Estimated by a model fitted to DFT

monoclinic HfO2 (P21/c), Sn occupying one Hf site immediately neighbouring Mo substituting for Hf
functional: estimated HSE06
binding energy (positive if they attract) (Mo_Hf(0) + Sn_Hf(-2) → Mo_Hf–Sn_Hf(-2)): 0.12 eV

α-Al2O3, first-neighbour pair formed by substitutional Ag on the Al site and the C_O substitutional defect
functional: ML-estimated HSE06
energy released by the reaction Ag_Al(-2) + C_O(+2) → Ag_Al–C_O(0): 3.36 eV

HfZrO4 (Pc), In on Zr's site next to Li on Zr's site, an ordered alloy
functional: estimated HSE06
equilibrium binding energy at mid-gap: -0.32 eV

4H-SiC (P63mc), Zn in place of one Si atom next to a F interstitial
functional: ML-estimated HSE06
binding energy evaluated at the conduction band's bottom: -0.76 eV

α-quartz SiO2, Fe on Si's site next to P on O's site
functional: ML-predicted HSE06
binding energy (positive if they attract) (Fe_Si(0) + P_O(+1) → Fe_Si–P_O(+1)): 2.95 eV

wurtzite GaN, Se on N's site next to interstitial C
functional: ML-estimated HSE06
defect-pair binding energy for Se_N(+1) + C_i(0) → Se_N–C_i(+1): -0.1 eV

monoclinic ZrO2 (P21/c), first-neighbour pair formed by the In_Zr substitutional defect and the P-on-Zr substitution
functional: ML-HSE06
binding energy (attraction positive) for In_Zr(-1) + P_Zr(+1) → In_Zr–P_Zr(0): 0.5 eV